Surrogate-model predictions

Compound  Theory  Work of separation [J/m²]
Ge2ON2(100) on top of Cs2HgO2(110)  surrogate r2SCAN+rVV10  0.87